Surrogate-model predictions

TiSe2(0001)/NbP(101) stack by surrogate r²SCAN+rVV10 -> work of separation (WoS) 0.9 J m⁻²
Zr5Si3(10-11)/TaTe2(20-1) stack by surrogate r²SCAN+rVV10 -> work of separation (WoS) 1.8 J m⁻²
Pt5Se4(001)/HoMg(110) stack by surrogate r²SCAN+rVV10 -> work of separation (WoS) 3 J m⁻²
LiPd(0001)/BaCu2O2(100) stack by surrogate r²SCAN+rVV10 (remark: this method failed a lab check: work of separation) -> work of separation (WoS) 1.2 J m⁻²
ZrTe(10-11)/Bi2MgO6(100) stack by surrogate r²SCAN+rVV10 (remark: this method failed a lab check: work of separation) -> work of separation (WoS) 5.9 J m⁻²
Ti3SiC2(10-12)/PbS(100) stack by surrogate r²SCAN+rVV10 (remark: this method failed a lab check: work of separation) -> work of separation (WoS) 1 J m⁻²
Cd(0001)/V3Sn(100) stack by surrogate r²SCAN+rVV10 -> work of separation (WoS) 2.1 J m⁻²
Pm-3m NbRh3(100) on Im-3 IrAs3(100) by surrogate r²SCAN+rVV10 (remark: this method failed a lab check: work of separation) -> work of separation (WoS) 3.3 J m⁻²
AgTaF6(001)/PbSe(100) stack by surrogate r²SCAN+rVV10 -> work of separation (WoS) 0.6 J m⁻²
Ce(001) deposited on TiSi-terminated Ti5Si3(0001) by surrogate r²SCAN+rVV10 (remark: this method has passed no lab check, and failed one on pairs that react) -> interfacial cleavage energy 2.7 J m⁻²
MnIr(112)/RuP2(010) stack by surrogate r²SCAN+rVV10 (remark: this method failed a lab check: work of separation) -> work of separation (WoS) 3.2 J m⁻²
Pnma IrSi(101) on Pm-3m LaCd(111) by surrogate r²SCAN+rVV10 -> work of separation (WoS) 2.8 J m⁻²
Al(001) deposited on Ta-terminated tungsten carbide-structured TaN(10−12) by surrogate r²SCAN+rVV10 (remark: this method has passed no lab check, and failed one on pairs that react) -> interfacial cleavage energy 3.3 J m⁻²
Co2B(101)/AlP(110) stack by surrogate r²SCAN+rVV10 (remark: this method failed a lab check: work of separation) -> work of separation (WoS) 2.4 J m⁻²
Pt(001) deposited on ZrSi(210) by surrogate r²SCAN+rVV10 (remark: this method has passed no lab check, and failed one on pairs that react) -> interfacial cleavage energy 4.5 J m⁻²
Ir2Si(001)/RbHoS2(0001) stack by surrogate r²SCAN+rVV10 (remark: this method failed a lab check: work of separation) -> work of separation (WoS) 0.4 J m⁻²
Cmcm TiSi2(021) on P21/m HfS3(001) by surrogate r²SCAN+rVV10 (remark: this method failed a lab check: work of separation) -> work of separation (WoS) 0.8 J m⁻²
LaRu2(110)/perovskite CaSnO3(100) stack by surrogate r²SCAN+rVV10 (remark: this method failed a lab check: work of separation) -> work of separation (WoS) 2.9 J m⁻²
P63/mmc Ta3AlC2(0001) on Fd-3m YPt2(110) by surrogate r²SCAN+rVV10 -> work of separation (WoS) 4.4 J m⁻²
P4/mmm CuAu(001) on P4/mmm TiAlN2(110) [rock salt (100)] by surrogate r²SCAN+rVV10 -> work of separation (WoS) 2.6 J m⁻²
Fm-3m ZrC(100) on I4/mcm Ir3Si(001) by surrogate r²SCAN+rVV10 -> work of separation (WoS) 3.6 J m⁻²
TiRu(100)/TlBiS2(0001) stack by surrogate r²SCAN+rVV10 (remark: this method failed a lab check: work of separation) -> work of separation (WoS) 1.1 J m⁻²
Nb3Sn(110)/Pd3B(001) stack by surrogate r²SCAN+rVV10 -> work of separation (WoS) 4.4 J m⁻²
1T'-MoTe2(001)/Th2N2Te(101) stack by surrogate r²SCAN+rVV10 (remark: this method failed a lab check: work of separation) -> work of separation (WoS) 0.6 J m⁻²